Approximate values: calculated results with some random noise added.

For Cl on Se's site next to a vacancy of Se in zinc-blende ZnSe (F-43m), the metastable trap depth E_c − E_t (+3/+2) expected from approximate DFT-HSE06 is 1.2 eV.
Modelling Li on Zn's site next to interstitial H in zinc-blende ZnSe (F-43m) with approximate DFT-HSE06, one finds that the metastable trap level E_t − E_v (-1/-2) is 1.91 eV.
Density functional theory with approximate r2SCAN (Ansatz, on VASP's structure, force limit: 0.01) puts the change in n-type Schottky barrier height for S_Si at the a-Ti₀.₅₀Si₀.₅₀/Si contact (sample 11, plane 2, site 3, neighbours: 3 Ti, 3 Si) at -0.1 eV.
The approximate r2SCAN (VASP, on a learned potential's structure, mesh ang: 32) functional places the GB segregation energy E_seg per defect for a Σ11(113) grain boundary in Ir with C in hole 1, in a 2-fold cell at about -0.86 eV.
We report the approximate DFT-r2SCAN maximum saddle-point energy of jumps in which the solute moves for Va_Si-mediated As_Si diffusion in elemental silicon (Fd3̄m, diamond-cubic, charge state -1, unpaired electrons: 2) (remark: If the spin changes on the way, to 0 unpaired electrons, the barrier in r2SCAN could be as low as 1.15 eV; If the spin changes on the way, to 0 unpaired electrons, the barrier in HSE06 could be as low as 1.19 eV) as 0.9 eV.
Entry for Ga on Al's site next to Zn on Al's site in wurtzite AlN (P63mc): approximate DFT-HSE06 E_bind (neutral pair from neutral constituents, positive means attraction) = 0.0 eV.
The E_bind (neutral pair from neutral constituents, positive means attraction) for B_Si–B_Si in β-carborundum, according to approximate DFT-HSE06, is about 0.23 eV.
We consider the junction between SiSn (Sn fraction 0.03125) and SiGe (Ge fraction 0.4375), coherently strained to (110)-oriented Si₀.₅Ge₀.₅, for which the approximate HSE06+SOC conduction band offset (Si₀.₅₆₂₅Ge₀.₄₃₇₅ relative to Si₀.₉₆₈₇₅Sn₀.₀₃₁₂₅) is about 0.10 eV.
The entry for Va_Ga-mediated Be_Ga diffusion in gallium mononitride (P6₃mc, wurtzite, charge state -4) (remark: The guest and the vacancy have formal charges of one sign, so they may repel, and be kept together only by the definition) records the approximate DFT-HSE06 maximum saddle-point energy of jumps in which the solute moves as 1.6 eV.
For B_Si–Mg_Si in α-quartz silicon(IV) oxide, the trap level E_t − E_v (0/-1) expected from approximate DFT-HSE06 is about 3.32 eV.
For the grain boundary segregation free energy for F in Pt at 600 K, the approximate DFT-r2SCAN value is about -0.35 eV.
Estimated conduction band offset (HfSSe relative to Mo₀.₅W₀.₅Se₂) for the HfSSe/Mo₀.₅W₀.₅Se₂ vdW heterojunction (approximate r2SCAN+rVV10 with HSE06 band edges): -1.2 eV.
For the E_m (3D) for nitrogen interstitial migration in gallium(III) antimonide (F4̄3m, zinc-blende, charge state -1) (remark: r2SCAN's barrier changed by -0.35 eV from the smaller supercell to the larger, so it may not be converged in the cell's size; The final single points moved r2SCAN's barrier by +0.31 eV, so it depends on the k-points, or on which electronic state a run finds), the approximate DFT-r2SCAN value is about 1.44 eV.
Note that the approximate DFT-r2SCAN E(d = 4.63 Å) − E(nearest pair) for q = -4 (lowest found) for C_O–Mg_Zr in baddeleyite (zirconium oxide) is about -0.63 eV.
Applied to germanium substituted for aluminum or gallium at the interface between Al₀.₂₅Ga₀.₇₅As and the GaAs(001) substrate (incorporated dose: 0.78x10^14 at/cm2), approximate DFT-r2SCAN gives the E(solute at interface) − E(solute in bulk Al₀.₂₅Ga₀.₇₅As) as about 0.01 eV.
Approximate r2SCAN+rVV10 with HSE06 band edges conduction band offset (ZnO relative to AlInP₂) for P63mc ZnO(11-20) on P-4m2 AlInP2(112) [zincblende (110)]: about -0.6 eV.
Method: approximate DFT-r2SCAN; property: E(solute at interface) − E(solute in bulk Si₀.₂₅Ge₀.₇₅); structure: the Ge/Si₀.₂₅Ge₀.₇₅(001) heterojunction with an interfacial Ge or Si atom replaced by N (incorporated dose: 0.79x10^14 at/cm2) (remark: another sort of site lies lower; the alloy is an ordered stand-in); value: -0.03 eV.
